* Li2SiTe2Se (Cmc21): ML-HSEsol high-frequency dielectric constant 5.46
* non-crystalline Sn$_{0.44}$Ca$_{0.36}$Al$_{0.16}$In$_{0.04}$O$_x$: ML-DFT-r2SCAN (remark: a learned potential made the glass) dielectric constant κ (static) 13.1
* Th2CF (R-3m): ML-DFT-HSE06 estimated band-gap energy 0.00 eV
* non-crystalline HfMgO$_x$ (Hf:Mg = 89:11): ML-r2SCAN+rVV10 (remark: a learned potential made the glass) Young's modulus E 150 GPa
* TaB$_2$(0001)/cubic CdSe(110) stack, fit 2: ML-r2SCAN+rVV10 (remark: this method failed a lab check) work of separation per unit area 2.28 J/m2
* O8 Pb3 Sn1 (Immm), (0 1 1) surface plane: ML-DFT-r2SCAN r²SCAN ΔE$_{ads}$(N) 2.17 eV
* NiAl/c-BN(110) interface: ML-r2SCAN with HSE06 band edges (remark: this method failed a lab check) Schottky barrier height for electrons 2.74 eV
* Al2 Mg1 Se3 Te1 (R3m): ML-r2SCAN+rVV10 effective hole mass 1.07 m_0
* TiBeGaGe (P4/nmm): ML-DFT-r2SCAN estimated band-gap energy 0.00 eV
* S6 Sn2 Ti1 V2 (C2/m), interchange of one S atom and one Ti atom, charge: 0: ML-r2SCAN+rVV10 energy required to interchange two atoms on nearby lattice sites 4.40 eV
* Cr1 Ga1 Ir6 (Fm-3m), (2 1 1) surface plane: ML-DFT-r2SCAN specific surface energy 2.62 J/m2
* non-crystalline As–Te–Se–O (62 at.% As, 5 at.% Te, 19 at.% Se and 14 at.% O): an ML model of a learned potential density (d) 4.36 g/cm³
* Ba1 Fe2 O6 Te1 (C2/c): ML-DFT-HSE06 estimated band-gap energy 3.58 eV
* Bi7Cu16TaO32 (C2): ML-r2SCAN+U ΔH$_f$ -1.07 eV atom⁻¹
* NbB2 on β-Ga2O3(001): ML-DFT-r2SCAN γ$_{int}$ 1.58 J/m2
* Hg-doped W at 850 K: ML-DFT-r2SCAN grain-boundary segregation free energy ΔG$_{seg}$ -1.73 eV